Output of a DFT surrogate for possibly hypothetical materials (not simulated directly):

Zn3Si10Ni2O25 (R-3, #148), (0001) slab, from the bulk band edges | ML-hybrid DFT (HSE06) | ionization potential (IP): 7.26 eV
silicon dioxide (SiO2) (C2/c, #15), (111) slab, from the bulk band edges | ML-hybrid DFT (HSE06) | ionization potential (IP): 9.98 eV